# Approximate values from a learned model (not simulated directly)

formula	functional	remark	result
junction between Cd0.625Zn0.375Se and Al0.4375In0.5625As, pseudomorphic on In0.375Al0.625As(110)	ML-HSE06 + SOC	this method failed a lab check	valence band step from In0.5625Al0.4375As to Zn0.375Cd0.625Se -0.7 eV
junction between Zn0.25Cd0.75S0.5Te0.5 and In0.1875Al0.8125As0.6875Sb0.3125, pseudomorphic on GaSb(110)	ML-HSE06 + SOC	this method failed a lab check	valence band step from In0.1875Al0.8125As0.6875Sb0.3125 to Zn0.25Cd0.75S0.5Te0.5 -0.6 eV
junction between In0.1875Al0.8125As0.6875P0.3125 and Ga0.25Al0.75As, pseudomorphic on GaP(001)	ML-HSE06 + SOC	this method failed a lab check	valence band step from Al0.75Ga0.25As to In0.1875Al0.8125As0.6875P0.3125 -0.1 eV
MgS0.375Se0.625/AlP0.375Sb0.625 on GaSb(001)	ML-HSE06 + SOC	this method failed a lab check	valence band step from AlP0.375Sb0.625 to MgS0.375Se0.625 -2.0 eV
InP0.8125Sb0.1875/InAs0.8125P0.1875 on MgS0.6875Se0.3125(110)	ML-HSE06 + SOC	this method failed a lab check	valence band step from InAs0.8125P0.1875 to InP0.8125Sb0.1875 0.0 eV
junction between AlSb and Al0.75In0.25As, pseudomorphic on In0.75Ga0.25As(001)	ML-HSE06 + SOC	this method failed a lab check	valence band step from In0.25Al0.75As to AlSb 0.6 eV
junction between Ga0.5625In0.4375As and GaAs, pseudomorphic on In0.75Al0.25P(001)	ML-HSE06 + SOC	this method failed a lab check	valence band step from GaAs to In0.4375Ga0.5625As 0.0 eV
junction between MgS and Al0.125In0.875P, pseudomorphic on Ge(110)	ML-HSE06 + SOC	this method failed a lab check	valence band step from In0.875Al0.125P to MgS -2.3 eV